# Neural-network predictions for real and hypothetical materials

Compound & Symmetry & Functional & Result \\
\hline
AuGeP & R3m & ML-HSE06 & birefringence 0.117 \\
Cs9Tb6ThH2Br29 & C2 & ML-r2SCAN+rVV10 shifted to the HSE06 gap & efficiency of an ideal solar cell 0.5 μm thick by direct absorption 0.1 % \\
Zr3Te4S2 & Cm & ML-r²SCAN & Debye temperature of the mean phonon frequency 290 K \\
Y2Nb2Zn3Pt3Rh & Pnma & ML-r²SCAN & elastic constant (C12) 123 GPa \\
LaPdGa2 & Cmcm & ML-r²SCAN & reflectance (450 nm) 49.6 % \\
TiCo3P2 & P-3m1 & ML-r²SCAN & elastic constant (C33) 358 GPa \\
SnGe6Mo9P3Rh & P4/mmm & ML-r²SCAN & interband ε2 (5 eV) 13.3 \\
Sc3Ta18Sn7Ge2 & Cmcm & ML-r²SCAN & density 12.5 g/cm³ \\